crystal & space group & system & functional & migration barrier [eV] \\
\hline
HfTi$_7$Mo$_8$C$_{16}$ & P4/mmm, No. 123 & migration of the C vacancy, path: the easiest & ML-r²SCAN on a learned potential's paths & 2.60 \\
Re5Co2 & R-3m & Re migration by the vacancy mechanism, path: the easiest & ML-r²SCAN on a learned potential's paths & 1.58 \\
WAs & P-6m2 & As migration by the vacancy mechanism, path: the easiest & ML-r²SCAN on a learned potential's paths & 1.66 \\
BiMg2O2(PO4) & Pnma & Mg migration by the vacancy mechanism, charge: 2, path: the easiest & ML-r²SCAN on a learned potential's paths & 1.86 \\
CeB$_2$ & P6/mmm, No. 191 & diffusion of interstitial B, path: the easiest & ML-r²SCAN on a learned potential's paths & 0.61 \\
Pb$_3$Ga$_3$Ge$_2$SbO$_{14}$ & P321, No. 150 & migration of the Pb vacancy, ion charge: 2, path: the easiest & ML-r²SCAN on a learned potential's paths & 1.80 \\
Ag2TaNbO6 & R3 & Ag migration by the vacancy mechanism, charge: 1, path: the easiest & ML-r²SCAN on a learned potential's paths & 0.54 \\
Cu$_2$PbGeSe$_4$ & I$\bar{4}$2m, No. 121 & migration of the Cu vacancy, ion charge: 1, path: the easiest & ML-HSE06 on a learned potential's paths & 0.75 \\
barium sulfide & Fm$\bar{3}$m, No. 225 & migration of the S vacancy, ion charge: -2, path: the easiest & ML-r²SCAN+rVV10 on a learned potential's paths & 1.53 \\
Y$_2$Zr$_2$Ir$_3$ & C2/m, No. 12 & diffusion of interstitial Ir, path: the easiest & ML-r²SCAN on a learned potential's paths & 0.97 \\
AgPb2Nb3O10 & Imm2 & O migration by the vacancy mechanism, charge: -2, path: the easiest & ML-HSE06 on a learned potential's paths & 0.57 \\
Ca$_3$CrCu$_5$P$_2$O$_{14}$ & P$\bar{1}$, No. 2 & migration of the P vacancy, ion charge: 2, path: the easiest & ML-r²SCAN+U on a learned potential's paths & 2.23 \\
GeV$_4$S$_8$ & I$\bar{4}$m2, No. 119 & diffusion of interstitial Ge, ion charge: 2, path: the easiest & ML-r²SCAN on a learned potential's paths & 0.66 \\
Sr$_2$SeS & P4/mmm, No. 123 & migration of the Sr vacancy, ion charge: 2, path: the easiest & ML-r²SCAN+rVV10 on a learned potential's paths & 1.65 \\
manganese(II) sulfate & Pmn2$_1$, No. 31 & migration of the S vacancy, ion charge: 3, path: the easiest & ML-HSE06 on a learned potential's paths & 1.78 \\
Zn$_3$BeS$_4$ & I$\bar{4}$2m, No. 121 & migration of the Be vacancy, ion charge: 2, path: the easiest & ML-HSE06 on a learned potential's paths & 1.68 \\
TiBe$_2$CO$_6$ & Cc, No. 9 & migration of the O vacancy, ion charge: -2, path: the easiest & ML-HSE06 on a learned potential's paths & 1.16 \\
Zr3SiC2 & P63/mmc & Zr migration by the interstitial mechanism, path: the easiest & ML-r²SCAN on a learned potential's paths & 1.42 \\
Ca$_6$Si$_2$Bi & Immm, No. 71 & migration of the Ca vacancy, path: the easiest & ML-r²SCAN on a learned potential's paths & 0.57 \\
Ga$_5$SbAs$_4$ & Cmc2$_1$, No. 36 & diffusion of interstitial Sb, ion charge: 2, path: the easiest & ML-r²SCAN on a learned potential's paths & 0.54 \\
Sb2S3 & R-3m & S migration by the vacancy mechanism, charge: -2, path: the easiest & ML-HSE06 on a learned potential's paths & 0.58 \\
Fe2Se & I4/mcm & Fe migration by the vacancy mechanism, path: the easiest & ML-r²SCAN on a learned potential's paths & 0.75 \\
MnOF$_6$ & R$\bar{3}$, No. 148 & migration of the F vacancy, ion charge: -1, path: the easiest & ML-HSE06 on a learned potential's paths & 0.60 \\
Zr$_3$Hf & P6$_3$/mmc, No. 194 & diffusion of interstitial Zr, path: the easiest & ML-r²SCAN on a learned potential's paths & 0.38 \\
Zr$_3$MoW$_2$N$_2$ & R3m, No. 160 & diffusion of interstitial N, path: the easiest & ML-r²SCAN on a learned potential's paths & 2.01 \\
Ir$_2$B & I4/mcm, No. 140 & migration of the Ir vacancy, path: the easiest & ML-r²SCAN on a learned potential's paths & 2.26 \\
Nb$_3$S$_2$ & P4/mbm, No. 127 & diffusion of interstitial Nb, path: the easiest & ML-r²SCAN on a learned potential's paths & 0.54 \\
bowieite (rhodium(III) sulfide) & - & migration of the Rh vacancy, ion charge: 3, path: the easiest & ML-r²SCAN on a learned potential's paths & 2.70 \\
MgCr4 & Im-3m & Cr migration by the interstitial mechanism, path: the easiest & ML-r²SCAN on a learned potential's paths & 0.41 \\
ScSe & Fm-3m & Se migration by the interstitial mechanism, path: the easiest & ML-r²SCAN on a learned potential's paths & 0.14 \\
nickel selenate & P2/c, No. 13 & migration of the O vacancy, ion charge: -2, path: the easiest & ML-HSE06 on a learned potential's paths & 1.09 \\
Sc$_3$MgMo$_2$ & P4/mmm, No. 123 & migration of the Sc vacancy, path: the easiest & ML-r²SCAN on a learned potential's paths & 0.60 \\